Estimates, from a fitted model

For each compound: ML-estimated volume per atom [Å³ per atom]; ML-estimated bulk modulus [GPa]; ML-estimated enthalpy of formation [eV/atom]; ML-estimated thermal conductivity [W/(m K)]
K₂PdBr₂.₂Cl₁.₈ (#123), 32 13.9 -1.51 1.08
Cu₈Si₅S₁₆N₈O₄, 18.9 32.5 -0.42 1.96
AuSe₃O₉F₃, 15.0 17.0 -0.82 1.70
Cu₂P₈Se₃Cl₂ (#57), 22 27.3 -0.28 2.08
HoP₂Ru₂, 15.3 155 -1.07 21.6
Er₄Ge₂S₃O₇ (#141), 14.8 122 -2.85 2.48
Nb₂MoS₇, 19.2 48.2 -1.02 5.5
RuGdB₂, 12.7 175 -0.62 13.0
Y₂GePb₂S₇, 24 47.5 -1.25 0.79
TaBaNa₂P₂O₉, 13.8 60 -2.87 1.73
MoSi₅O₂N₅H₃, 12.0 62 -1.26 8.4
VSrNO₂ (#221), 12.7 122 -2.32 4.96
NaCs₂AsF₆, 18.6 26.2 -2.71 0.69
In₈Mo₂NiCs, 24 54 -0.10 10.2
P-1 Fe2MoO5, 12.1 99 -1.77 2.55
Ta₃Si₂, 15.6 225 -0.57 20.0
Rb₃H₂Se₂NO₇, 16.6 20.7 -1.25 0.71
cubic potassium calcium trichloride, 29 24.7 -2.59 2.00
NdFe₆Si₆, 13.0 171 -0.45 4.83
Na₂CsGe₁₇, 23 52 -0.05 8.1
La3OsO8, 14.2 128 -2.94 2.55
Zn₃BaO₄, 14.0 110 -2.09 2.95
Ag₈Cs₃Se₆, 27 31.2 -0.53 0.257
MgSr₂F₆, 13.8 72 -4.10 2.78
C2K4Fe2O5, 17.3 41.3 -1.47 2.00
RhNiSrF₇, 13.3 62 -2.65 1.59
GaCuGeTe₄, 29 35.4 -0.26 2.41
BAsH₂F₁₀, 12.4 9.6 -2.24 1.35
MgNa₃AsCO₇, 12.0 58 -2.11 1.59
Sr2Cl2O, 24 45.5 -2.99 2.17
CNb2Se, 14.5 188 -0.80 20.3
Rb2CrBr4, 35 14.6 -1.61 0.70